Machine-learning estimates, not calculations

compound & symmetry & case & functional & remark & result \\
\hline
theta-aluminum(III) oxide & - & $\mathrm{Ta_{Al}}$-$\mathrm{B_{Al}}$ pair & ML-predicted HSE06 & shallow levels aren't counted & E(-1/-2) - E$_{VBM}$ 6.33 eV \\
monoclinic zirconium(IV) oxide & #14 & $\mathrm{Ca_{Zr}}$-$\mathrm{C_{Zr}}$ pair & ML-estimated HSE06 & shallow levels aren't counted & E(+1/0) - E$_{VBM}$ 0.72 eV \\
α-germanium & - & $\mathrm{Si_{Ge}}$-$\mathrm{Mn_{Ge}}$ pair & estimated HSE06 & shallow levels aren't counted & E(0/-1) - E$_{VBM}$ 0.57 eV \\
sphalerite (zinc monosulfide) & - & $\mathrm{Li_{i}}$-$\mathrm{Te_{S}}$ pair & ML-HSE06 & shallow levels aren't counted & E(+1/0) - E$_{VBM}$ 3.31 eV \\
disilicon dinitride oxide & #36 & $\mathrm{P_{N}}$-$\mathrm{C_{O}}$ pair & ML-HSE06 & shallow levels aren't counted & E(0/-1) - E$_{VBM}$ 3.37 eV \\
diamond cubic elemental silicon & #227 & $\mathrm{Si_{i}}$-$\mathrm{Cr_{i}}$ pair & ML-predicted HSE06 & shallow levels aren't counted & E(+1/0) - E$_{VBM}$ 0.42 eV \\
bromellite (beryllium monoxide) & - & $\mathrm{V_{Be}}$-$\mathrm{Fe_{Be}}$ pair & estimated HSE06 & shallow levels aren't counted & E(0/-1) - E$_{VBM}$ 2.12 eV \\
4H-SiC & P63mc & Be on Si's site next to vanadium (V, which isn't a vacancy) on C's site & ML-estimated HSE06 & shallow levels aren't counted & E(+2/+1) - E$_{VBM}$ 0.26 eV \\
beta-trisilicon tetranitride & #176 & $\mathrm{V_{Si}}$-$\mathrm{Hf_{Si}}$ pair & ML-predicted HSE06 & shallow levels aren't counted & E(+1/0) - E$_{VBM}$ 0.12 eV \\
hafnium zirconate & #7 & $\mathrm{K_{i}}$-$\mathrm{Y_{Hf}}$ pair, an ordered alloy & ML-HSE06 & shallow levels aren't counted & E(0/-2) - E$_{VBM}$ 5.41 eV \\
rhombohedral lanthanum aluminium oxide & - & $\mathrm{Ta_{La}}$-$\mathrm{Na_{Al}}$ pair & surrogate HSE06 & shallow levels aren't counted & E(+2/+1) - E$_{VBM}$ 0.69 eV \\
wurtzite zinc monoxide & #186 & $\mathrm{N_{i}}$-$\mathrm{Sn_{Zn}}$ pair & ML-predicted HSE06 & shallow levels aren't counted & E(+2/+1) - E$_{VBM}$ 0.46 eV \\
ferroelectric orthorhombic hafnium(IV) oxide & - & $\mathrm{V_{O}}$-$\mathrm{W_{Hf}}$ pair & ML-predicted HSE06 & shallow levels aren't counted & E(-3/-4) - E$_{VBM}$ 5.22 eV \\
HfSiO4 & I41/amd & Na on Hf's site next to interstitial vanadium (V, which isn't a vacancy) & ML-estimated HSE06 & shallow levels aren't counted & E(-3/-4) - E$_{VBM}$ 7.11 eV \\
indium gallium zinc oxide & #10 & $\mathrm{Hf_{Ga}}$-$\mathrm{Ba_{Zn}}$ pair, an ordered alloy & ML-estimated HSE06 & shallow levels aren't counted & E(+2/+1) - E$_{VBM}$ 0.23 eV \\
w-aluminium nitride & - & $\mathrm{H_{i}}$-$\mathrm{Na_{Al}}$ pair & surrogate HSE06 & shallow levels aren't counted & E(-1/-3) - E$_{VBM}$ 4.81 eV \\
α-quartz silicon(IV) oxide & - & $\mathrm{S_{O}}$-$\mathrm{Fe_{Si}}$ pair & ML-HSE06 & shallow levels aren't counted & E(+1/0) - E$_{VBM}$ 2.11 eV \\
zinc-blende gallium(III) antimonide & - & $\mathrm{H_{i}}$-$\mathrm{La_{Ga}}$ pair & surrogate HSE06 & shallow levels aren't counted & E(+1/-1) - E$_{VBM}$ 0.51 eV \\
rutile TiO2 & P42/mnm & Al on Ti's site next to Zr on Ti's site & ML-estimated HSE06 & shallow levels aren't counted & E(0/-1) - E$_{VBM}$ 0.37 eV \\
β-gallium sesquioxide & #12 & $\mathrm{Li_{i}}$-$\mathrm{C_{i}}$ pair & ML-estimated HSE06 & shallow levels aren't counted & E(+2/+1) - E$_{VBM}$ 2.76 eV \\
h-BN & P63/mmc & N on B's site next to a vacancy of N & ML-estimated HSE06 & shallow levels aren't counted & E(0/-1) - E$_{VBM}$ 3.97 eV \\
tetragonal strontium titanium trioxide & #140 & defect pair of interstitial vanadium and a Si dopant on a Ti site & ML-HSE06 & shallow levels aren't counted & E(+2/+1) - E$_{VBM}$ 2.71 eV \\
wurtzite GaN & P63mc & F on N's site next to interstitial Ga & ML-HSE06 & shallow levels aren't counted & E(0/-1) - E$_{VBM}$ 3.1 eV \\
alpha-quartz germanium(IV) oxide & - & $\mathrm{Co_{i}}$-$\mathrm{Mg_{Ge}}$ pair & ML-HSE06 & shallow levels aren't counted & E(+2/+1) - E$_{VBM}$ 1 eV \\